Estimates from a network trained on simulations for possibly hypothetical materials

Within ML-r2SCAN+rVV10, monoclinic SrLaAgTe3 [C2/m, monoclinic] is found to have an electron effective mass m* of 0.42 m_e.
Within ML-r2SCAN+rVV10, rhombohedral LiGeBr3 [R3c, rhombohedral] is found to have an electron effective mass m* of 0.85 m_e.
Mg(NO3)2·2H2O [P21/c] was studied in ML-r2SCAN+U+rVV10, where its electron effective mass m* equals 7.6 m_e.
ZnWO4 [Cmcm] was studied in ML-r2SCAN+U, where its electron effective mass m* equals 1.89 m_e.
Within ML-r2SCAN+rVV10, orthorhombic CH2N5Rb [Pnma, orthorhombic] is found to have an electron effective mass m* of 7.2 m_e.
rhombohedral Tb4Y2Cu3O12 [R3m, rhombohedral] was studied in ML-DFT-r2SCAN, where its electron effective mass m* equals 2.29 m_e.
Li2MnFeI6 [I-42m] was studied in ML-r2SCAN+U+rVV10, where its electron effective mass m* equals 9.0 m_e.
Within ML-r2SCAN+U+rVV10, trigonal NaTlNpCl6 [P-31c, trigonal] is found to have an electron effective mass m* of 33 m_e.
hexagonal Zn7PH3O16 [P-6c2, hexagonal] was studied in ML-r2SCAN+rVV10, where its electron effective mass m* equals 0.50 m_e.
monoclinic Sr3Fe10SnO20 [C2/m, monoclinic] was studied in ML-r2SCAN+U, where its electron effective mass m* equals 10.1 m_e.
Within ML-r2SCAN+rVV10, triclinic C13H16N2O5 [P-1, triclinic] is found to have an electron effective mass m* of 7.5 m_e.
Within ML-r2SCAN+rVV10, triclinic C14H12BrIN2O3 [P-1, triclinic] is found to have an electron effective mass m* of 7.6 m_e.
cubic Sm2MgSe4 [Fd-3m, cubic] was studied in ML-r2SCAN+rVV10, where its electron effective mass m* equals 0.38 m_e.
orthorhombic MgAl2Sb2Te [Imm2, orthorhombic] was studied in ML-r2SCAN+rVV10, where its electron effective mass m* equals 0.36 m_e.
triclinic C12H8CuBrRh2 [P-1, triclinic] was studied in ML-r2SCAN+rVV10, where its electron effective mass m* equals 3.3 m_e.
monoclinic Ag3Sc3HfS8 [C2/m, monoclinic] was studied in ML-DFT-r2SCAN, where its electron effective mass m* equals 0.91 m_e.
orthorhombic KPb2MgZnV3O12 [Ibca, orthorhombic] was studied in ML-r2SCAN+U, where its electron effective mass m* equals 5.0 m_e.
monoclinic ordered Rb1.5Na1.5PaF8 [P21/c, monoclinic] was studied in ML-DFT-r2SCAN, where its electron effective mass m* equals 48 m_e.
rhombohedral TiMn6TlVGa12O32 [R3, rhombohedral] was studied in ML-r2SCAN+U, where its electron effective mass m* equals 4.7 m_e.
Within ML-r2SCAN+rVV10, rhombohedral Ag3YTe3 [R-3, rhombohedral] is found to have an electron effective mass m* of 0.30 m_e.
monoclinic Ba3AlInGeO4 [C2/c, monoclinic] was studied in ML-DFT-r2SCAN, where its electron effective mass m* equals 0.71 m_e.
orthorhombic Ca3SiGe2Se9 [Fdd2, orthorhombic] was studied in ML-r2SCAN+rVV10, where its electron effective mass m* equals 1.37 m_e.
tetragonal Tl4SCl2 [I-42d, tetragonal] was studied in ML-r2SCAN+rVV10, where its electron effective mass m* equals 0.47 m_e.
Within ML-DFT-r2SCAN, trigonal BaKMoO6 [P-31c, trigonal] is found to have an electron effective mass m* of 9.9 m_e.
Within ML-r2SCAN+U, Ba2TlMo4(Zr2O7)4 [P1] is found to have an electron effective mass m* of 9.5 m_e.
Within ML-r2SCAN+rVV10, Rb13Ag2P5 [Cmcm] is found to have an electron effective mass m* of 0.31 m_e.
Within ML-r2SCAN+U, tetragonal MnAs2O4 [P42/mbc, tetragonal] is found to have an electron effective mass m* of 1.09 m_e.
monoclinic Cs2Hf(O2)F4 [C2, monoclinic] was studied in ML-r2SCAN+rVV10, where its electron effective mass m* equals 2.49 m_e.
Within ML-r2SCAN+rVV10, tetragonal ErBiCl6 [I41/amd, tetragonal] is found to have an electron effective mass m* of 1.31 m_e.
monoclinic C8H12N6O4 [P21/c, monoclinic] was studied in ML-r2SCAN+rVV10, where its electron effective mass m* equals 5.1 m_e.
orthorhombic NaMoO2(SbO4) [Pna21, orthorhombic] was studied in ML-DFT-r2SCAN, where its electron effective mass m* equals 2.21 m_e.
monoclinic Rb2Ba3(CN2)4 [P21/c, monoclinic] was studied in ML-DFT-r2SCAN, where its electron effective mass m* equals 1.41 m_e.